Approximate values: calculated results with some random noise added.

The binding energy (positive if they attract) (v_O(+1) + v_O(+1) → v_O–v_O(+2)) obtained with approximate HSE for an O-site vacancy next to an O-site vacancy in hexagonal lanthanum(III) oxide (#164) is about -0.74 eV.
Modelling In0.625Ga0.375P/In0.4375Al0.4375Ga0.125P on In0.625Ga0.375P(001) with approximate HSE06 + SOC, one finds that the electron barrier from the first layer into the second is about 0.2 eV.
Approximate r²SCAN with HSE06 band edges puts the hole barrier for Ru$_{2}$Si on top of Si (111), with segregated Se (remark: this method failed its lab check) at about 0.54 eV.
Here the binding energy (positive if they attract) (C_O(-2) + C_O(+2) → C_O–C_O(0)) for a C atom occupying an O lattice site next to a C atom occupying an O lattice site in HfZrO$_{4}$ (hafnium zirconate) (#7, alloy in an ordered configuration) (remark: a level of C_O–C_O may be missing) is given by approximate PBE0 as about 5.3 eV.
Note on a Sr atom occupying a La lattice site next to a F atom occupying an O lattice site in rhombohedral lanthanum aluminum oxide: binding energy (positive if they attract) (between neutral defects) with approximate HSE is about 5.38 eV.
Turning to N in place of Ge or Si at the interface of Si0.75Ge0.25 on Si(001) (1.69×10¹⁴ per cm²) (remark: another sort of site lies lower; the alloy is an ordered stand-in; a nearly equal site gives another shift), the approximate r²SCAN energy relative to the main interface site (in place of Ge, in the interior of Si0.75Ge0.25) amounts to -0.03 eV.
Within the approximate r²SCAN+rVV10 approximation, the unrelaxed work of separation for the Ti (11$\bar{2}$0)/monolayer WSe$_{2}$ junction (remark: the sheet didn't stay whole) takes the value 1.7 J/m².
Method: approximate r²SCAN+rVV10 with HSE06 band edges; property: valence offset (film less substrate); structure: R-3m BaTiF6(01-12) on P63/m AcBr3(11-20); value: -3.10 eV.
The partition energy (inside Si0.5Ge0.5 less inside Si) for the Si$_{0.5}$Ge$_{0.5}$/Si(001) heterojunction with Zn on an interfacial Ge or Si site (impurity sheet density 1.69×10¹⁴ cm⁻²) (remark: the alloy is an ordered stand-in), according to approximate r²SCAN, is about -0.47 eV.
What does approximate HSE give for the binding energy (positive if they attract) (Fermi level at the host's own trapped hole's level) of a Hf-site vacancy next to a W atom occupying a Hf lattice site in HfZrO$_{4}$ (hafnium zirconate) (#7, alloy in an ordered configuration) (remark: the host may rearrange around W_Hf–v_Hf(+1); W_Hf–v_Hf can rearrange into a lower defect; v_Hf(0) can rearrange into a lower defect; the host may rearrange around v_Hf(0); v_Hf can rearrange into a lower defect; a level of W_Hf–v_Hf may be missing)? about -0.4 eV.
